Estimates, from a fitted model

Columns: ML-estimated fundamental band gap [electron volts]; ML-estimated volume per atom [Å³]; ML-estimated room-temperature thermal conductivity [W/(cm K)]; ML-estimated optical dielectric constant; ML-estimated incompressibility [GPa]
CuAg0.96Na0.04S = 1.26 17.87 0.00409 9 61
La2Ti4O11 = 3.48 12.30 0.0220 5.0 142
Si2.5Ge0.5N4 = 5.06 10.72 0.256 4.2 227
AgIn2.1Ga0.9Te2Sb2 = 0.45 31.6 0.0146 11 43.2
Cu2Sn0.74Si0.26S3 (space group Cc) = 1.25 19.46 0.0169 9 75
SnCu8O0.18S5.82 (space group Pna21) = 1.17 16.74 0.0091 9 76
RbAlSe2 (space group I-42d) = 3.73 30.0 0.0130 4.0 23.1
ZnS0.71Se0.29 = 3.20 20.6 0.080 5.4 74
Gd0.98Eu0.004La0.006Tb0.01AlO3 = 7.10 10.46 0.055 4.0 198
Sr2ZnSn2S6O (space group P-421m) = 2.86 24.6 0.0105 4.5 46.2
Rb2LiYCl6 (space group Fm-3m, cubic) = 7.24 27.6 0.0087 2.7 22.0
Zn2.4Hg0.6CdSe4 = 1.58 24.7 0.0130 6.6 58
Mn0.04ZnFe0.96O2 = 2.54 11.09 0.051 4.4 150
ZrTl2Cu2GeS6 = 1.58 21.7 0.0058 7.8 43.0
Ga1.9K0.1O3 = 4.91 10.81 0.081 3.5 175
WS3Cl2O5 = 2.63 19.29 0.0200 3.8 16.8
CaFe2S2O = 1.09 17.45 0.0230 6.3 65
LaAgHgP2 = 0.66 22.2 0.0154 15 68
TaAg3S4 (space group P-43m, cubic) = 2.68 25.3 0.0112 4.6 24.1
Cs2Cd0.1Hg5.9S7 = 1.62 27.6 0.00486 6.0 36.7
Rb3OBr = 2.50 32.2 0.0089 2.7 19.1
Li6MgBr7.9Cl0.1 = 6.89 22.1 0.0086 3.1 24.0
CuFe(PSe3)2 = 1.27 22.7 0.0239 9 32.8
ScSBr = 3.07 25.3 0.0397 4.9 25.5
Na2Sn2Hg2.9Ba0.1S8 = 2.45 25.6 0.0068 5.5 26.3
Si0.11Ge0.89O2 = 5.17 12.78 0.075 2.9 62
Li2KSb = 1.49 25.6 0.0296 6.4 21.3
CsGdLu2HgS6 = 2.47 25.5 0.0084 5.7 52
Al2FeTe4 = 1.43 29.3 0.0222 7.9 30.7
H8N1.9P0.1O = 6.61 8.21 0.0208 2.2 11.4
K2Ga2S5 = 2.99 25.4 0.0156 4.1 24.6
BaSnHgSe4 = 2.21 31.1 0.0052 6.4 27.1